Surrogate-model predictions for known or invented materials (not simulated directly):

When tetragonal Ca6In9Pd2Pt (space group I-42m, #121) is calculated with ML-r2SCAN, the mean imaginary part of the interband dielectric function from 800 to 2500 nm is 42.5.
When hexagonal MgCo6P4 (space group P-6m2, #187) is calculated with ML-r2SCAN, the Pugh's ductility index (B/G) is 2.08.
We ran ML-PBEsol on tetragonal LiSrRh2 (space group P4/mmm, #123) and found that its Young's modulus (Y) is 79 GPa.
When MnPt(001) deposited on Cu(100), fit 3 is calculated with ML-r²SCAN+rVV10, the contact potential difference is 0.13 eV.
We ran ML-r2SCAN on tetragonal Ti2Al2Ag (space group P4/mbm, #127) and found that its bulk resistivity × electron mean free path is 26.5 ×10⁻¹⁶ Ω m².
We ran ML-r²SCAN, of the electrons alone, at long wavelengths on monoclinic LiYCoTaN4 (space group Pc, #7) and found that its refractive index (RI) is 3.35.
When GaTiO3 (space group C2/m) is calculated with ML-r2SCAN, the atomization energy per atom is 5.88 eV per atom.
We ran ML-r²SCAN+U on trigonal CuGeTeO6 (space group P-31c, #163) (T/K = 300) and found that its κ-weighted median phonon relaxation time is 8.8 ps.
When tetragonal FeAg5Cu4 (space group P4/mmm, #123) is calculated with ML-r2SCAN, the worst-axis resistivity scaling figure of merit ρ_0 × λ is 14.4 ×10⁻¹⁶ Ω m².
When monoclinic HfMnSn2Te6 (space group Cm, #8) is calculated with ML-r²SCAN + spin-orbit coupling, the r2SCAN-calculated gap including spin-orbit effects is 0.13 eV.
When orthorhombic WNiB2 (space group Amm2, #38) is calculated with ML-r2SCAN, the bulk resistivity × electron mean free path is 13.0 ×10⁻¹⁶ Ω m².
We ran ML-r2SCAN on orthorhombic Hf2ZnCuSi (space group Imm2, #44) and found that its ε_2 at 1.5 eV excluding the intraband (Drude) term is 21.4.